Surrogate-model predictions for real and hypothetical materials (not simulated directly).

| crystal | functional | Schottky barrier Φ_n [eV] |
|---|---|---|
| Sb(0001) on LaInO3(100) (orthorhombic perovskite structure) | ML-r2SCAN+rVV10 with HSE06 band edges | 1.46 |
| LaScO₃(001) with an Al(111) overlayer | ML-r2SCAN+rVV10 with HSE06 band edges | 1.71 |
| LiCl(001) with a Tl(0001) overlayer | ML-r2SCAN+rVV10 with HSE06 band edges | 3.33 |
| Li₂SiO₃(100) with a Na(110) overlayer | ML-r2SCAN+rVV10 with HSE06 band edges | 1.69 |